Predictions of a model fitted to DFT for materials that may not exist:

a-Hf0.61Mg0.28Si0.11O1.72 by ML-r²SCAN+rVV10 (remark: a learned potential made the glass) => ΔE_form -3.5 eV atom⁻¹
amorphous Nb4Se86Te10 by ML-r²SCAN+rVV10 (remark: a learned potential made the glass) => ΔE_form 0.0 eV atom⁻¹
amorphous Ga68Hf17Zn15 oxide by ML-r²SCAN+rVV10 (remark: a learned potential made the glass) => ΔE_form -2.3 eV atom⁻¹
a-Zn0.53Sn0.32Zr0.15O1.47 by ML-r²SCAN+rVV10 (remark: a learned potential made the glass) => ΔE_form -2.0 eV atom⁻¹
a-Ge46H34N14O6 (2.318 g/cc) by ML-r²SCAN+rVV10 (remark: a learned potential made the glass) => ΔE_form -0.1 eV atom⁻¹
a-In0.47Ga0.4Sn0.13O1.565 by ML-r²SCAN+rVV10 (remark: a learned potential made the glass) => ΔE_form -1.9 eV atom⁻¹
amorphous Co60B18P18W4 by ML-r²SCAN (remark: a learned potential made the glass) => ΔE_form -0.1 eV atom⁻¹
a-In20S34Se22Te24 by ML-r²SCAN+rVV10 (remark: a learned potential made the glass) => ΔE_form -0.2 eV atom⁻¹
a-Al26S24Se50 by ML-r²SCAN+rVV10 (remark: a learned potential made the glass) => ΔE_form -0.6 eV atom⁻¹
La45Ta55 metallic glass by ML-r²SCAN (remark: a learned potential made the glass) => ΔE_form 0.2 eV atom⁻¹
a-Ag18B26Si32Te24 by ML-r²SCAN+rVV10 (remark: a learned potential made the glass) => ΔE_form 0.1 eV atom⁻¹
amorphous Hf54Lu39Si7 oxynitride with 50% N by ML-r²SCAN+rVV10 (remark: a learned potential made the glass) => ΔE_form -2.7 eV atom⁻¹
Co70Fe7W23 metallic glass by ML-r²SCAN (remark: a learned potential made the glass) => ΔE_form 0.2 eV atom⁻¹
Al13Ni75W12 metallic glass by ML-r²SCAN (remark: a learned potential made the glass) => ΔE_form -0.1 eV atom⁻¹
amorphous Sb33Se46Te21 by ML-r²SCAN+rVV10 (remark: a learned potential made the glass) => ΔE_form -0.1 eV atom⁻¹
a-P0.92Ta0.08O2.5 by ML-r²SCAN+rVV10 (remark: a learned potential made the glass) => ΔE_form -2.3 eV atom⁻¹